Estimated by a model fitted to DFT

Compound	Theory	W_sep [J/m^2]
hexagonal Ti2AlC(0001) grown on cubic Nb3Sn(110)	ML-r²SCAN+rVV10	3.9
cubic LaRh2(111) grown on hexagonal YB2(10-11)	ML-r²SCAN+rVV10	2.9